Predictions of a model fitted to DFT for materials that may not exist (not calculations):

Formula & Space group & Theory & Enthalpy of formation [eV per atom] \\
\hline
SnZnTiBa2Rb2S9 & P-1, No. 2 & ML-r2SCAN+rVV10 & -1.43 \\
Si15O8N14 & Pc, No. 7 & ML-r²SCAN & -1.83 \\